# Neural-network predictions for possibly hypothetical materials (not calculations)

Formula & Symmetry & System & Functional & Remark & Result \\
\hline
Lu2Cu2O2SeS & P4mm & - & ML-r2SCAN meta-GGA & without LO-TO splitting & highest-frequency Γ mode without LO–TO splitting 553 cm-1 \\
a-ErGaO$_3$/4H-SiC gate stack & - & - & ML-r2SCAN with hybrid band edges & a learned potential made the glass; this method failed a lab check; 4f levels left out & conduction band offset E$_c$(insulator) − E$_c$(semiconductor) -0.31 eV \\
PdCoO2 on AlGaAs2(110) & - & - & ML-r2SCAN with HSE06 band edges & this method failed a lab check & n-SBH 0.97 eV \\
In$_{0.125}$Al$_{0.8125}$Ga$_{0.0625}$As$_{0.4375}$P$_{0.5625}$/AlGaAs (18.75% Al) heterostructure, coherently strained to (001)-oriented GaAs & - & - & ML-HSE06+SOC & this method failed a lab check & valence band offset E$_v$(first layer) − E$_v$(second layer) -0.57 eV \\
Na$_2$Mg$_3$F$_8$ & No. 12 & - & ML-r2SCAN meta-GGA & - & effective mass of electrons 0.57 m0 \\
LiPbSb3O9 & P-1 & at 300 K & ML-r2SCAN meta-GGA & - & isotopically pure κ$_{ph}$ 2.84 W/(m K) \\
Li2B2Se5 & Cmcm & (100) surface & ML-r2SCAN+rVV10 & - & surface energy 0.20 J/m² \\
AcO(O$_2$) & No. 12 & - & ML-r2SCAN meta-GGA & - & ε$_∞$ 4.22 \\